formula & symmetry & method & C33 [GPa] \\
\hline
CuHg3F6 & P-31m & ML-r²SCAN+rVV10 & 78 \\
Sc2MnSiNi2Te11 & P-1 & ML-r²SCAN+rVV10 & 53 \\
RhMnZnO4 & Pmmm & ML-r²SCAN+U & 259 \\
CaY3Co8 & R3m & ML-r²SCAN & 150 \\
SnGa2Pd2Sc & P-3m1 & ML-r²SCAN & 120 \\
InLiRb2Te3O12 & P21 & ML-r²SCAN & 125 \\
Bi6YCa5 & Immm & ML-r²SCAN & 71 \\
Pd2Au3Y2 & C2/m & ML-r²SCAN & 166 \\
GaAl2Rh4V & P4/mmm & ML-r²SCAN & 289 \\
Al4PdLa5 & P4/mmm & ML-r²SCAN & 72 \\
CuAg4O4 & I4/m & ML-r²SCAN & 175 \\
In3Au2MgCa2 & Cm & ML-r²SCAN & 88 \\
AuPd3Ag14Al9 & P-3m1 & ML-r²SCAN & 194 \\
Pt4NiY5 & P4/mmm & ML-r²SCAN & 168 \\
YErNp2Ti2Si3 & Pmma & ML-r²SCAN & 151 \\
Ir2MnZr3 & P4/mmm & ML-r²SCAN & 201 \\
TiRuO4 & Cmmm & ML-r²SCAN & 492 \\
TiTa2Mo3B4 & Amm2 & ML-r²SCAN & 535 \\
La2Dy3S7 & C2/m & ML-r²SCAN & 131 \\
Pd7Sn2V9Y2 & Cmmm & ML-r²SCAN & 190 \\
AsTe2 & Cmce & ML-r²SCAN+rVV10 & 56 \\
In3AgHf2 & P4/mmm & ML-r²SCAN & 137 \\
KMg3(HPO4)2(PO4) & C2/c & ML-r²SCAN & 167 \\
Ag2ZnGeSe4 & P1 & ML-r²SCAN & 74 \\
ZnBa2AsN & P21/m & ML-r²SCAN+rVV10 & 78 \\
Y2Ga9Cu8Si3 & P-6m2 & ML-r²SCAN & 174 \\
AlV8SiC4S2 & R3 & ML-r²SCAN & 349 \\
La5As4Te & Immm & ML-r²SCAN+rVV10 & 126 \\
In2BaOGe & Imm2 & ML-r²SCAN & 78 \\
Al5InY6 & Pmm2 & ML-r²SCAN & 113 \\
GaSrLa & P-62m & ML-r²SCAN & 56 \\
Ba2ZnGa7 & P4mm & ML-r²SCAN & 93 \\